Compound  Space group  Case  Theory  Remark  Result
SbPSe3  P2, monoclinic  -  ML-r2SCAN+rVV10  without LO-TO splitting  top optical phonon 444 cm-1
GaCd2CuTe4  I-42m, tetragonal  -  ML-r2SCAN and r2SCAN+rVV10  -  static permittivity 11.9
RuLaCa2O6  P21, monoclinic  -  ML-r2SCAN  without LO-TO splitting  top optical phonon 707 cm-1
Sc3Y2S6  C2/m, monoclinic  -  ML-r2SCAN  -  energy of formation -2.27 eV/atom
TaLuO4  Pnc2, orthorhombic  -  ML-r2SCAN  -  bulk modulus 171 GPa
BaSr3SnGe  Fm-3m  neutral Sr vacancy, Sr-rich  ML-r2SCAN  -  defect formation energy 1.91 eV
Pd6Cu5Co  C2/m, monoclinic  -  ML-r2SCAN  -  plasma frequency 4.82 eV
Si0.96875Sn0.03125/MgS0.75Te0.25 heterojunction on a (001) Ge substrate  -  -  ML-HSE06 + spin-orbit coupling  this method failed a lab check  hole barrier from the first layer into the second 1.13 eV
Co5FeNaBa5P2O21  P1, triclinic  -  ML-HSE06  -  electronic permittivity 4.10
Mo5NbZn6  Cmmm, orthorhombic  -  ML-r2SCAN  -  shear modulus 68 GPa
Ca4Sb3  I-43d, cubic  -  ML-r2SCAN+rVV10  without LO-TO splitting  top optical phonon 198 cm-1
Cr(110) [Im-3m] on a MgS(100) [Fm-3m] substrate, fit 2  -  -  ML-r2SCAN+rVV10  this method failed a lab check  work of separation 1.35 J/m²